A fitted model's guesses for known or invented materials (not simulated directly):

AuIr3V3 (space group I4/mmm) by ML-r2SCAN => R(633 nm) 61.5 %